Surrogate-model predictions

Calculations on C on Si's site next to interstitial Mn in silicon with surrogate HSE06 (remark: shallow levels aren't counted) yield a +2/+1 level relative to the VBM of 0.25 eV.
Calculations on substitutional Cu on the Si sublattice next to an extra, interstitial O atom in alpha-quartz SiO2 (P3221) with ML-predicted HSE06 yield a complex binding energy with E_F at the valence band's top of 2.05 eV.
Calculations on mobile interstitial N, q = +1 in bixbyite Sc2O3 with estimated r2SCAN yield a rate-limiting migration barrier of 1.57 eV.
Calculations on P on S's site next to Zr on Mo's site in 2H-MoS2 (P63/mmc) with ML-predicted HSE06 yield a binding energy (positive if they attract) (P_S(-1) + Zr_Mo(-2) + 2 h⁺ → P_S–Zr_Mo(-1)) of 0.06 eV.
Calculations on interstitial N diffusion in HfSiO4 (I41/amd) (zircon-type, charge -1) with surrogate HSE06 yield a diffusion barrier of 1.32 eV.
With surrogate HSE06, we obtain for a H_i interstitial beside tantalum at a gallium site in wurtzite GaN a pair binding energy at total charge 0 of 1.42 eV.
Calculations on a complex of an Ag_Al substitution and an extra, interstitial Na atom in alpha-Al2O3 (R-3c) with ML-estimated HSE06 yield a binding energy (positive if they attract) (Ag_Al(-2) + Na_i(+1) → Ag_Al–Na_i(-1)) of 1.29 eV.
With ML-estimated HSE06, we obtain for the Te-on-O substitution with substitutional N on the O site as its nearest neighbour in β-Ga2O3 (C2/m) (remark: shallow levels aren't counted) a transition level for +1/-1 relative to the VBM of 2.61 eV.